Estimates from a network trained on simulations for possibly hypothetical materials (not calculations):

monoclinic Zr15Ta3Ga9SbW2 (C2/c, monoclinic) was studied in ML-r2SCAN meta-GGA, where its Debye temperature equals 337 K. Ti2CrIn12Co6Ir3 (Cccm) was studied in ML-r2SCAN meta-GGA, where its Debye temperature equals 303 K.